ML-r2SCAN meta-GGA gives rhombohedral Sr2Pd6BSb (#166) a smallest intraband plasma frequency of 2.7 eV.
ML-r2SCAN meta-GGA gives orthorhombic CuCo3Sn2Te8 (#44) a smallest intraband plasma frequency of 1.2 eV.
ML-r2SCAN meta-GGA gives tetragonal SrIrPtGa2 (#129) a smallest intraband plasma frequency of 3.2 eV.
ML-r2SCAN meta-GGA predicts that triclinic Ca2MnZn2Ni4Au12 (#2) has a smallest intraband plasma frequency of 3.3 eV.
ML-r2SCAN meta-GGA gives tetragonal ScMnBi2 (#129) a smallest intraband plasma frequency of 1.6 eV.
ML-r2SCAN meta-GGA gives hexagonal Y2Pt3Ga (#194) a smallest intraband plasma frequency of 2.8 eV.
ML-r2SCAN meta-GGA predicts that orthorhombic Zr7Co2Pt2 (#44) has a smallest intraband plasma frequency of 1.6 eV.
ML-r2SCAN meta-GGA gives hexagonal Ti6Sn2As (#189) a smallest intraband plasma frequency of 1.5 eV.
ML-r2SCAN meta-GGA predicts that tetragonal ZrNi6Si (#123) has a smallest intraband plasma frequency of 2.3 eV.
ML-r2SCAN meta-GGA predicts that trigonal V2W4Pt3 (#164) has a smallest intraband plasma frequency of 2.8 eV.
ML-r2SCAN meta-GGA predicts that orthorhombic Sr2YMg2 (#65) has a smallest intraband plasma frequency of 2.3 eV.
ML-r2SCAN meta-GGA gives monoclinic SrIr2In2 (#12) a smallest intraband plasma frequency of 2.3 eV.
ML-r2SCAN meta-GGA predicts that orthorhombic Sr2Pt2MgLi (#72) has a smallest intraband plasma frequency of 2.6 eV.
ML-r2SCAN meta-GGA predicts that tetragonal Ba2Zn3V5 (#115) has a smallest intraband plasma frequency of 1.0 eV.
ML-r2SCAN meta-GGA predicts that tetragonal Y2Al4PdAu3 (#115) has a smallest intraband plasma frequency of 4.4 eV.
ML-r2SCAN meta-GGA predicts that hexagonal SrCaSn4Ir6 (#191) has a smallest intraband plasma frequency of 2.7 eV.